Estimates, from a fitted model

# ML-estimated average atomic volume [Å³ per atom]; ML-estimated thermal conductivity [W/mK]; ML-estimated Debye temperature θ_D [K]; ML-estimated bulk modulus [GPa]; ML-estimated T_m [kelvin]
CrO6Tl6 = 19.73 1.18 140 31.0 910
CeGe2S7Tl2 = 25.9 0.61 200 29.1 1100
Ag2AsH10O7P2Si4 = 12.72 1.21 290 25.3 590
Ca0.5Sn0.5S = 24.0 1.65 280 48.7 1300
Ca5P4 [Pnma] = 23.8 2.48 380 54 1800
Ca2F5Nd3O8Si2 [Pba2] = 13.22 1.86 440 110 1800
Au6Co21Gd2 = 13.55 17.6 310 160 1500
CoGeNa3Nb3O12 = 12.44 1.37 440 102 1400
GdNiOP = 14.93 6.4 310 110 1700
MgSnSb2 = 33.6 4.02 220 43.9 790
Sc5Al3 = 21.0 7.0 420 78 1600
BH6ClO4 = 9.43 1.63 400 22.4 480
Zr2OCl5 = 24.7 1.59 210 24.3 920
AsGaH4O6 = 9.97 2.22 400 41.7 740
Ba9La2O12 [Pnma] = 20.5 1.04 280 73 2000
C6In6Os2S = 15.51 7.0 320 122 1400
ErSnAg2 = 20.8 27.1 220 83 1400
K2O6Se2Zn = 15.70 1.32 300 38.2 910
C5H6S7La = 16.23 2.00 230 15.5 610
MgNi2Tb2 = 20.6 18.0 240 67 1100
Ca7Ir4O19 = 12.39 4.79 400 110 1600
CaCu2KO7Sr2 = 13.74 2.39 410 93 1500
B4Ni3P6Se24 [P-1] = 23.6 3.09 180 22.0 810
Mn0.06Cd0.94BiSe2Br = 27.2 0.58 160 35.0 920